compound  theory  remark  Schottky barrier Φ<sub>n</sub> [eV]
cubic TiW(110) [bcc (110)]/cubic rubidium chloride (100) interface, fit 2  ML-r2SCAN+rVV10 with HSE06 band edges  this method failed a lab check  1.0
hexagonal NbAu<sub>2</sub>(11-20)/orthorhombic ruthenium diantimonide (101) interface  ML-r2SCAN+rVV10 with HSE06 band edges  this method failed a lab check  0.3
Fm-3m La(111) on C2/m HgCdO2(11-1)  ML-r2SCAN+rVV10 with HSE06 band edges  this method failed a lab check  -0.2
cubic LaZn(110)/monoclinic zirconia(110) interface  ML-r2SCAN+rVV10 with HSE06 band edges  this method failed a lab check  0.7
tetragonal manganese aluminum (201)/monoclinic scandium tantalate (110) interface  ML-r2SCAN+rVV10 with HSE06 band edges  this method failed a lab check  1.3
α-MoB(001)/anti-Ruddlesden-Popper Ca<sub>4</sub>P<sub>2</sub>O(101) interface  ML-r2SCAN+rVV10 with HSE06 band edges  this method failed a lab check  0.8
hexagonal zinc(0001)/tetragonal hafnium oxide (101) interface  ML-r2SCAN+rVV10 with HSE06 band edges  this method failed a lab check  1.9
I4/mmm HfH2(101) on Pmc21 ScAlN2(110) [wurtzite (10-10)]  ML-r2SCAN+rVV10 with HSE06 band edges  this method failed a lab check  1.5
orthorhombic nickel germanide (001)/tetragonal magnesium fluoride (100) interface  ML-r2SCAN+rVV10 with HSE06 band edges  this method failed a lab check  2.6
L12 VIr<sub>3</sub>(100)/cubic ScAuSn(100) interface  ML-r2SCAN+rVV10 with HSE06 band edges  this method failed a lab check  0.4
P-6m2 MoC(10-10) on Pnma GeSe(001)  ML-r2SCAN+rVV10 with HSE06 band edges  this method failed a lab check  0.9
I4/m Ta4N5(100) on P4/nmm LaCuOS(001)  ML-r2SCAN+rVV10 with HSE06 band edges  this method failed a lab check  1.4
fcc silver(111)/orthorhombic yttrium orthoaluminate (110) interface  ML-r2SCAN+rVV10 with HSE06 band edges  this method failed a lab check  3.3
R-3m Ti8C5(01-12) on Fm-3m LiH(100)  ML-r2SCAN+rVV10 with HSE06 band edges  this method failed a lab check  1.1
body-centered tetragonal indium(101)/monoclinic Zn<sub>3</sub>Mo<sub>2</sub>O<sub>9</sub>(001) interface  ML-r2SCAN+rVV10 with HSE06 band edges  this method failed a lab check  1.2
R-3m PdCoO2(01-12) on Pbcn MgTe2O5(110)  ML-r2SCAN+rVV10 with HSE06 band edges  this method failed a lab check  1.9
Fm-3m Th(100) on P42/mnm ZnSb2O6(100)  ML-r2SCAN+rVV10 with HSE06 band edges  this method failed a lab check  -0.7
Fm-3m Ag(111) on P213 RuSi(100)  ML-r2SCAN+rVV10 with HSE06 band edges  this method failed a lab check  0.4
Im-3m W(100) on C2/c SnNb2O6(001)  ML-r2SCAN+rVV10 with HSE06 band edges  this method failed a lab check  0.5
hexagonal lanthanum(0001)/orthorhombic lanthanum scandate (100) interface  ML-r2SCAN+rVV10 with HSE06 band edges  this method failed a lab check  1.3
P63/mmc Ti(0001) on F-43m ScPdSb(100)  ML-r2SCAN+rVV10 with HSE06 band edges  this method failed a lab check  0.4
δ-NbN(100)/cubic beryllium selenide (100) interface  ML-r2SCAN+rVV10 with HSE06 band edges  this method failed a lab check  1.6
fcc copper(111)/trigonal BaMg<sub>2</sub>As<sub>2</sub>(0001) interface  ML-r2SCAN+rVV10 with HSE06 band edges  this method failed a lab check  0.4
trigonal silicon ditelluride (0001)/rhombohedral zinc metagermanate (0001) interface, fit 2  ML-r2SCAN+rVV10 with HSE06 band edges  this method failed a lab check  2.4